At the ML-r2SCAN level, Ag$_5$Cd$_3$Mg$_2$As$_5$S$_{20}$ (Pmmm) shows an estimated E$_g$ of 1.47 eV. At the ML-r2SCAN level, Pd$_2$YGe$_3$ (I4/mmm) shows an estimated E$_g$ of 0.00 eV. At the ML-r2SCAN level, BiAlIr2S6 (P21/m) shows an estimated E$_g$ of 1.03 eV. At the ML-r2SCAN+rVV10 level, monoclinic Mg10MnNiSe12S12 (C2) shows an estimated E$_g$ of 0.28 eV. At the ML-r2SCAN+rVV10 level, Ta8Mo7Rh8WO56 (Pm) shows an estimated E$_g$ of 1.03 eV. According to ML-r2SCAN, Pt$_4$Pd$_{18}$In$_2$Ti$_3$ (C2/m) has an estimated E$_g$ of 0.00 eV. According to ML-r2SCAN+rVV10, CuBaK (P-3m1) has an estimated E$_g$ of 0.00 eV. At the ML-r2SCAN level, Y5AgAl2 (I4/mcm) shows an estimated E$_g$ of 0.00 eV. At the ML-r2SCAN level, In$_5$Pa (P2/m) shows an estimated E$_g$ of 0.00 eV. According to ML-r2SCAN, CdCeK$_2$S$_4$ (P-1) has an estimated E$_g$ of 1.20 eV. According to ML-r2SCAN, Mo$_5$Ta$_3$ (Im-3m) has an estimated E$_g$ of 0.00 eV. According to ML-r2SCAN, Al$_3$In$_3$La$_2$ (Pm) has an estimated E$_g$ of 0.00 eV. At the ML-r2SCAN level, InBa$_3$Ge (C2/m) shows an estimated E$_g$ of 0.00 eV. At the ML-r2SCAN level, Ir$_2$RhZn$_3$ (Fdd2) shows an estimated E$_g$ of 0.00 eV. At the ML-r2SCAN level, Li3Sc8GaPd2Rh2 (R-3m) shows an estimated E$_g$ of 0.00 eV. According to ML-r2SCAN, CuZnAl$_6$Zr$_4$ (Cmce) has an estimated E$_g$ of 0.00 eV. According to ML-r2SCAN+rVV10, Hg$_2$Sc$_5$Zr$_4$S$_{10}$ (Cmcm) has an estimated E$_g$ of 0.00 eV. At the ML-r2SCAN+rVV10 level, La$_4$NSe$_2$S (P2/m) shows an estimated E$_g$ of 0.00 eV. At the ML-PBEsol level, AuAg$_2$Sr (I4/mmm) shows an estimated E$_g$ of 0.00 eV. According to ML-r2SCAN+rVV10, Bi$_5$SnSr$_8$ (P1) has an estimated E$_g$ of 0.22 eV. At the ML-r2SCAN level, YRhMg14 (Cm) shows an estimated E$_g$ of 0.00 eV. According to ML-r2SCAN, Ti$_2$Pr$_2$O$_5$S$_2$ (I4/mmm) (remark: 4f levels left out) has an estimated E$_g$ of 1.20 eV. According to ML-r2SCAN+rVV10, Ga$_3$As$_2$Te$_6$ (R3m) has an estimated E$_g$ of 0.00 eV. According to ML-r2SCAN, TlAsZr2Se6 (R-3) has an estimated E$_g$ of 1.14 eV. According to ML-r2SCAN+rVV10, AlSbB$_2$O$_6$ (C2/c) has an estimated E$_g$ of 4.05 eV. At the ML-r2SCAN level, Sr2YPt4Au3 (P-4m2) shows an estimated E$_g$ of 0.00 eV. At the ML-r2SCAN+D4 level, TiAlTe$_3$Br (P2/m) shows an estimated E$_g$ of 0.00 eV. At the ML-r2SCAN level, Zn$_2$Rh$_3$Sc (P-3m1) shows an estimated E$_g$ of 0.00 eV. According to ML-r2SCAN+U, SnMnBaCaO$_6$ (Pc) has an estimated E$_g$ of 1.47 eV. According to ML-r2SCAN, Tb2NiGa (Amm2) (remark: 4f levels left out) has an estimated E$_g$ of 0.00 eV. According to ML-r2SCAN, VCr$_3$W$_2$ (R-3m) has an estimated E$_g$ of 0.00 eV. At the ML-r2SCAN+rVV10 level, Mn3SnSb12Pd5Rh10 (Cm) shows an estimated E$_g$ of 0.00 eV.